Estimated by a model fitted to DFT

Crystal	System	Method	Result
rhombohedral perovskite LaAlO3	F_O-W_Al complex	ML-predicted HSE06	binding energy (attraction positive) for F_O(+1) + W_Al(-1) → F_O–W_Al(0) 0.42 eV
rutile SnO2	W-on-Sn substitution immediately neighbouring substitutional Si on the O site	ML-HSE06	binding energy evaluated at mid-gap -0.62 eV
cubic In2O3	Na in place of one In atom beside Al substituting for In	ML-predicted HSE06	binding energy (positive if they attract) (Fermi level at the host's own trapped hole's level) 0.51 eV
bulk 2H-MoS2	Ca on the Mo sublattice immediately neighbouring the La_Mo substitutional defect	surrogate HSE06	defect-pair binding energy for Ca_Mo(0) + La_Mo(-1) → Ca_Mo–La_Mo(-1) 1.03 eV